Machine-learning estimates, not calculations

1. SiC (space group P63mc), O migration by the vacancy mechanism, 4H, on Si's site, paired with a vacancy of Si, charge +1: ML-predicted HSE06 migration barrier 7.68 eV
2. zinc telluride (ZnTe), V_Zn-mediated Mn_Zn diffusion, q = 0: ML-predicted r²SCAN migration barrier 1.48 eV
3. rutile titania, migration of the Co interstitial, q = +2: ML-predicted r²SCAN migration barrier 1.18 eV